Estimates for ideal, clean interfaces

| Formula | Functional | Work of separation [J m-2] |
|---|---|---|
| ZnO(112̄0) with a HfSe₃(001) overlayer | ML-r2SCAN+rVV10 | 0.44 |
| Pn-3m Cu2O(110) on F-43m GaSb(110) | ML-r2SCAN+rVV10 | 1.04 |
| HoS(100) with a Nb₆C₅(021) overlayer | ML-r2SCAN+rVV10 | 1.93 |
| Si₃Ge(110) [diamond structure (100)] with a ZnAl₂Se₄(001) overlayer | ML-r2SCAN+rVV10 | 1.79 |